According to an ML model of a dielectric-dependent hybrid + spin-orbit coupling, CaTiO3/SrSnO3 on K0.5Ag0.5NbO3(001) (remark: this method failed a lab check) has a VBO (CaTiO3 − SrSnO3) of 0.86 eV.
According to ML-r2SCAN+rVV10 with HSE06 band edges, Fm-3m TiN(100) on R-3m CuAlO2(01-12) (remark: this method failed a lab check) has a barrier height ΦBn of 0.95 eV.
According to ML-r2SCAN, ZrIr2B6 [No. 166] has a modulus of rigidity of 165 GPa.
According to ML-r2SCAN, Ta6NbFe [No. 65] has a B0 of 193 GPa.
At the ML-BEEF-vdW, on RPBE's structures level, the (001) face of KCr15S24 [No. 10] shows a ΔE_ads of H* (DFT, BEEF-vdW) of -0.11 eV.
At the ML-r2SCAN level, the (10-10) surface of CoZn [P6/mmm] shows a work function Φ of 4.38 eV.
According to ML-r2SCAN+rVV10, β-BiF3(101)/monoclinic tantalum oxynitride (100) (remark: this method failed a lab check) has a work of separation per unit area of 1.44 J/m^2.
At the ML-r2SCAN level, amorphous Bi13Ge17Se48S22 (remark: a learned potential made the glass) shows a static dielectric constant of 10.9.
At the ML-r2SCAN+rVV10 with HSE06 band edges level, Pnma TlF3(010) on Amm2 KNbO3(100) shows a VBO (TlF3 − KNbO3) of -2.72 eV.
At the ML-r2SCAN level, the (013) face of Mg7Pd2Au2 [No. 44] shows a γ_surf of 0.99 J/m^2.
According to ML-r2SCAN, Zn2TiO4 [P4122] has a mh of 2.63 m0.
According to ML-HSE06, HoAuTeS [No. 4] has an electronic dielectric constant of 8.9.
According to ML-r2SCAN+rVV10 with HSE06 band edges, 1L gallium telluride supported on tin(100) (remark: this method failed a lab check) has a barrier height ΦBn of 0.64 eV.
At the ML-PBEsol level, the (310) face of cubic Laves phase ZrIr2 shows a γ_surf of 2.46 J/m^2.
According to ML-r2SCAN, amorphous 56.2Nb2O5–28.1GeO2–15.6TiO2 (mol%) (remark: a learned potential made the glass) has a static dielectric constant of 19.3.
According to ML-HSE06, Ag2Na4Lu4O9 [C2/m] has a static εr of 11.1.